Machine-learning estimates for real and hypothetical materials (not first-principles results)

Formula & Symmetry & Case & Theory & Remark & (0/-1) level relative to the valence band maximum [eV] \\
\hline
orthorhombic MgCu$_2$SiSe$_4$ & Pmn2$_1$, no. 31 & antisite Mg on the Si sublattice (Mg$_{Si}$) & ML-r²SCAN with HSE06 band edges & further charges may be stable & 0.1 \\
GaInAs2 & I-42d & As on In's site & ML-DFT-HSE06 & further charges may be stable & 1.3 \\
ZnGa2Se6 & C2 & Se vacancy & ML-DFT-HSE06 & further charges may be stable & 1.4 \\
rhombohedral strontium nickel fluoride SrNiF$_6$ & R-3m, no. 166 & Mg atom occupying a Sr lattice site (Mg$_{Sr}$) & ML-r²SCAN with HSE06 band edges & further charges may be stable & 3.8 \\
Ag2GaAlTe4 & I-4 & N on Te's site & ML-DFT-HSE06 & further charges may be stable & 0.0 \\
CdSbO2F & P21/m & S on Cd's site & ML-r²SCAN with HSE06 band edges & further charges may be stable & 2.2 \\
tetragonal Mg$_5$O$_3$Se$_2$ & P-42m, no. 111 & interstitial O (O$_{i}$) & ML-r²SCAN with HSE06 band edges & further charges may be stable & 2.0 \\
monoclinic lanthanum yttrium aluminum oxide La$_2$YAlO$_6$ & P2$_1$/c, no. 14 & Mg atom occupying a La lattice site (Mg$_{La}$) & ML-r²SCAN with HSE06 band edges & further charges may be stable & 0.9 \\
rhombohedral Ge$_4$Te$_3$Se & R3m, no. 160 & N atom occupying a Ge lattice site (N$_{Ge}$) & ML-DFT-HSE06 & further charges may be stable & 0.0 \\
zinc-blende AlN & - & Ga atom occupying a N lattice site (Ga$_{N}$) & ML-DFT-HSE06 & further charges may be stable & 3.7 \\
ThOTe & Pc & Nb on Th's site & ML-r²SCAN with HSE06 band edges & further charges may be stable & 0.8 \\
hexagonal WSeO & P-6m2, no. 187 & Ta atom occupying a W lattice site (Ta$_{W}$) & ML-r²SCAN+rVV10 with HSE06 band edges & further charges may be stable & 0.1 \\
orthorhombic gold oxide Au$_2$O$_3$ & Fdd2, no. 43 & N atom occupying an O lattice site (N$_{O}$) & ML-r²SCAN with HSE06 band edges & further charges may be stable & 2.1 \\
monoclinic Bi$_2$BaB$_4$O$_{10}$ & P2$_1$/c, no. 14 & Al atom occupying an O lattice site (Al$_{O}$) & ML-DFT-HSE06 & further charges may be stable & 3.4 \\
orthorhombic tungsten molybdenum sulfide WMoS$_4$ & Amm2, no. 38 & Ni atom occupying a W lattice site (Ni$_{W}$) & ML-r²SCAN+rVV10 with HSE06 band edges & further charges may be stable & 0.6 \\
rhombohedral titanium sulfide TiS$_2$ & R3m, no. 160 & Ti vacancy (V$_{Ti}$) & ML-r²SCAN+rVV10 with HSE06 band edges & further charges may be stable & 0.2 \\
Al2O9Sm4 & P2_1/c & samarium-on-aluminum antisite defect & ML-r²SCAN with HSE06 band edges & further charges may be stable; 4f levels left out & 5.4 \\
monoclinic Zn$_2$Si$_2$As$_3$P & C2, no. 5 & Ge atom occupying a P lattice site (Ge$_{P}$) & ML-DFT-HSE06 & further charges may be stable & 0.4 \\
MgS & R3m & Fe on Mg's site & ML-r²SCAN with HSE06 band edges & further charges may be stable & 4.2 \\
CuLaSeS & Cc & Cu on La's site & ML-r²SCAN with HSE06 band edges & further charges may be stable & 0.3 \\
In2SbAs & I-42d & interstitial As & ML-r²SCAN+rVV10 with HSE06 band edges & further charges may be stable & 0.5 \\
orthorhombic mercury zinc selenide HgZn$_3$Se$_4$ & Pmn2$_1$, no. 31 & Fe atom occupying a Zn lattice site (Fe$_{Zn}$) & ML-DFT-HSE06 & further charges may be stable & 1.9 \\
tetragonal strontium rhodium tantalum oxide Sr$_2$RhTaO$_6$ & I4/m, no. 87 & Ti atom occupying a Ta lattice site (Ti$_{Ta}$) & ML-DFT-HSE06 & further charges may be stable & 0.4 \\
rhombohedral silver aluminum oxide AgAlO$_2$ & R-3m, no. 166 & Al vacancy (V$_{Al}$) & ML-DFT-HSE06 & further charges may be stable & 0.9 \\
Ag2Ga2SeS3 & C2 & Ga vacancy & ML-r²SCAN with HSE06 band edges & further charges may be stable & 0.8 \\
monoclinic palladium phosphide PdP$_2$ & C2/c, no. 15 & Zn atom occupying a P lattice site (Zn$_{P}$) & ML-r²SCAN with HSE06 band edges & further charges may be stable & 0.1 \\
hexagonal hafnium sulfide HfS$_2$ & P6$_3$/mmc, no. 194 & Cr atom occupying a Hf lattice site (Cr$_{Hf}$) & ML-DFT-HSE06 & further charges may be stable & 0.5 \\
GaNbO4 & C2/m & O vacancy & ML-r²SCAN with HSE06 band edges & further charges may be stable & 4.2 \\
monoclinic scandium aluminum nitride ScAl$_3$N$_4$ & Cm, no. 8 & N vacancy (V$_{N}$) & ML-r²SCAN with HSE06 band edges & further charges may be stable & 4.3 \\
CsYBeSe3 & Cmcm & Cs on Se's site & ML-r²SCAN+rVV10 with HSE06 band edges & further charges may be stable & 2.6 \\
orthorhombic ZnGeP$_{14}$ & Pnma, no. 62 & Si atom occupying a P lattice site (Si$_{P}$) & ML-r²SCAN with HSE06 band edges & further charges may be stable & 0.6 \\
GaSe & P63/mmc & N on Se's site & ML-DFT-HSE06 & further charges may be stable & 0.2 \\